Estimates, from a fitted model

# ML-estimated elastic constant C44 [GPa]; ML-estimated formation enthalpy [eV/atom]; ML-estimated Debye temperature θ_D [kelvin]
W0.75N0.25: 109 -0.15 343
SrK2HgF6: 13.1 -2.89 244
NbSi12: 76 -0.09 582
Cr0.71Fe0.29: 111 0.05 556
NaRbMoO4: 16.9 -2.20 273
TiGe: 75 -0.68 473
Nb4P5: 102 -0.95 478
Zr0.94Ti0.06N0.56: 87 -1.49 420
Rb2SeO3: 9.9 -1.66 202
Mn8C: 102 -0.05 480
NaAl2F7: 47.7 -3.76 559
Sr(HO)2: 12.0 -2.01 337
Ce2Si2Nb5 (R-3m): 44.0 -0.46 253
Fe0.2Co0.8Sb2O4: 22.0 -1.44 255
WN3: 59 0.03 356
SrRbF3: 16.3 -3.67 295
LaIr: 31.9 -0.65 165
ScBr3: 6.5 -1.99 165
Br6Cs2Hg2I3Rb3: 3.29 -1.43 92.7
Hg0.78Si0.22: 7.5 0.09 89.8
Co0.14Os0.86: 245 0.00 466
SrSc2: 17.6 -0.02 241
Os5Ge3: 72 0.02 286
Ga3W5 (I4/mcm, no. 140): 92 0.01 348